ML estimates for materials that may not exist (not simulated directly)

We ran ML-r²SCAN+rVV10 on amorphous SiO2/B2O3-doped SnO2 (9.1 mol% SiO2 and 1.5 mol% B2O3) (remark: a learned potential made the glass) and found that its density ρ is 6.10 g cm⁻³.
We ran ML-r²SCAN+rVV10 on a-Al2O3-BaO-B2O3 (27.6 mol% BaO and 10.3 mol% B2O3, balance Al2O3) (remark: a learned potential made the glass) and found that its density ρ is 3.43 g cm⁻³.
We ran ML-r²SCAN+rVV10 on a-Sb44Te31Ag15Sn10 (remark: a learned potential made the glass) and found that its density ρ is 6.52 g cm⁻³.
When amorphous Ta83B10Pt7 is calculated with ML-r²SCAN (remark: a learned potential made the glass), the density ρ is 15.77 g cm⁻³.
When amorphous Al2O3-doped MgO (11.7 mol% Al2O3) is calculated with ML-r²SCAN+rVV10 (remark: a learned potential made the glass), the density ρ is 2.97 g cm⁻³.
When a-Al0.7B0.3O0.96N0.36 is calculated with ML-r²SCAN+rVV10 (remark: a learned potential made the glass), the density ρ is 2.84 g cm⁻³.
When a-In2O3-SiO2-SnO2 (18.8 mol% SiO2 and 10.3 mol% SnO2, balance In2O3) is calculated with ML-r²SCAN+rVV10 (remark: a learned potential made the glass), the density ρ is 6.41 g cm⁻³.
When a-Hf0.54Y0.26Al0.2O0.31N0.97 is calculated with ML-r²SCAN+rVV10 (remark: a learned potential made the glass), the density ρ is 7.64 g cm⁻³.
When amorphous Ge25Sb16Se44Ca15 is calculated with ML-r²SCAN+rVV10 (remark: a learned potential made the glass), the density ρ is 4.70 g cm⁻³.
We ran ML-r²SCAN+rVV10 on amorphous SiO2/SnO2-doped WO3 (17 mol% SiO2 and 6 mol% SnO2) (remark: a learned potential made the glass) and found that its density ρ is 4.98 g cm⁻³.
When a-SiO2-GeO2-Y2O3-In2O3 (28.2 mol% GeO2, 9.6 mol% Y2O3 and 3.4 mol% In2O3, balance SiO2) is calculated with ML-r²SCAN+rVV10 (remark: a learned potential made the glass), the density ρ is 3.45 g cm⁻³.
When amorphous As36In6Se58 is calculated with ML-r²SCAN+rVV10 (remark: a learned potential made the glass), the density ρ is 4.61 g cm⁻³.
When a-Hf0.82Lu0.13Al0.05O0.76N0.76 is calculated with ML-r²SCAN+rVV10 (remark: a learned potential made the glass), the density ρ is 9.80 g cm⁻³.
When a-Te60La37In3 is calculated with ML-r²SCAN+rVV10 (remark: a learned potential made the glass), the density ρ is 5.98 g cm⁻³.
We ran ML-r²SCAN+rVV10 on amorphous Si88Zr12 oxynitride with 50% N (remark: a learned potential made the glass) and found that its density ρ is 3.09 g cm⁻³.
We ran ML-r²SCAN on Fe67B28Nb5 metallic glass (remark: a learned potential made the glass) and found that its density ρ is 7.30 g cm⁻³.
We ran ML-r²SCAN+rVV10 on amorphous Hf69Si31 oxynitride with 18% N (remark: a learned potential made the glass) and found that its density ρ is 7.51 g cm⁻³.
We ran ML-r²SCAN+rVV10 on a-Al2O3-TeO2 (34.7 mol% TeO2, balance Al2O3) (remark: a learned potential made the glass) and found that its density ρ is 3.91 g cm⁻³.
We ran ML-r²SCAN+rVV10 on a-Te50Si30Ge15Se5 (remark: a learned potential made the glass) and found that its density ρ is 4.43 g cm⁻³.
When a-Al2O3-SiO2-SrO (33.5 mol% SrO and 29 mol% Al2O3, balance SiO2) is calculated with ML-r²SCAN+rVV10 (remark: a learned potential made the glass), the density ρ is 3.21 g cm⁻³.
We ran ML-r²SCAN+rVV10 on amorphous La62Hf30Zr8 oxide (remark: a learned potential made the glass) and found that its density ρ is 7.06 g cm⁻³.
We ran ML-r²SCAN+rVV10 on amorphous Sb16Y16S68 (remark: a learned potential made the glass) and found that its density ρ is 3.70 g cm⁻³.
When a-Al0.7Zr0.24Si0.06O1.53N0.08 is calculated with ML-r²SCAN+rVV10 (remark: a learned potential made the glass), the density ρ is 3.79 g cm⁻³.
When a-Te65S31Sb4 is calculated with ML-r²SCAN+rVV10 (remark: a learned potential made the glass), the density ρ is 4.95 g cm⁻³.